## cadmium selenide (0001) with a VRh₃ overlayer
ML-r2SCAN meta-GGA results
energy per unit interface area: 0.95 J m⁻²

## NiGa on SiGe(110)
ML-r2SCAN meta-GGA results
energy per unit interface area: 0.73 J m⁻²

## indium phosphide (001) with a rhenium monosilicide overlayer
ML-r2SCAN meta-GGA results
energy per unit interface area: 1.39 J m⁻²

## c-BN(110) with an YGa₂ overlayer
ML-r2SCAN meta-GGA results
energy per unit interface area: 3.10 J m⁻²

## cadmium sulfide (0001̄) with a Sc₃In overlayer
ML-r2SCAN meta-GGA results
energy per unit interface area: -2.68 J m⁻²

## β-Ga₂O₃(100) with a Hf₃Si₂ overlayer
ML-r2SCAN meta-GGA results
energy per unit interface area: -2.25 J m⁻²

## Hf2Ga3 on 3C-SiC(110)
ML-r2SCAN meta-GGA results
energy per unit interface area: 2.11 J m⁻²

## AlGaN₂(0001̄) with a Pt₂Ga₃ overlayer
ML-r2SCAN meta-GGA results
energy per unit interface area: 1.79 J m⁻²

## Ag3Sb on InAlAs2(110)
ML-r2SCAN meta-GGA results
energy per unit interface area: 0.58 J m⁻²

## cadmium selenide (0001) with an osmium overlayer
ML-r2SCAN meta-GGA results
energy per unit interface area: 1.94 J m⁻²

## Nb4N5 on InP(110)
ML-r2SCAN meta-GGA results
energy per unit interface area: 1.64 J m⁻²

## gallium arsenide (001) with a gadolinium diboride overlayer
ML-r2SCAN meta-GGA results
energy per unit interface area: -0.13 J m⁻²

## Ni3B on GaAs(110)
ML-r2SCAN meta-GGA results
energy per unit interface area: 1.09 J m⁻²

## gallium nitride (0001̄) with a lanthanum monotelluride overlayer
ML-r2SCAN meta-GGA results
energy per unit interface area: 1.18 J m⁻²

## germanium(001) with a ScPd overlayer
ML-r2SCAN meta-GGA results
energy per unit interface area: 0.18 J m⁻²

## 4H-SiC(0001) with a palladium monogermanide overlayer
ML-r2SCAN meta-GGA results
energy per unit interface area: 1.59 J m⁻²

## zinc sulfide (001) with a NbCr₂ overlayer
ML-r2SCAN meta-GGA results
energy per unit interface area: 0.64 J m⁻²

## zinc oxide (0001̄) with a V₃Pt overlayer
ML-r2SCAN meta-GGA results
energy per unit interface area: -0.78 J m⁻²

## H-terminated diamond(110) with a Lu₅Si₃ overlayer
ML-r2SCAN meta-GGA results
energy per unit interface area: 0.61 J m⁻²

## Ni2Si on AlGaN2(10-10)
ML-r2SCAN meta-GGA results
energy per unit interface area: 2.00 J m⁻²

## aluminum arsenide (001) with a RhPb overlayer
ML-r2SCAN meta-GGA results
energy per unit interface area: 0.57 J m⁻²

## VRh3 on CdSe(10-10)
ML-r2SCAN meta-GGA results
energy per unit interface area: 1.03 J m⁻²

## VH2 on CdS(0001)
ML-r2SCAN meta-GGA results
energy per unit interface area: 0.46 J m⁻²

## zinc selenide (001) with a tin overlayer
ML-r2SCAN meta-GGA results
energy per unit interface area: 0.40 J m⁻²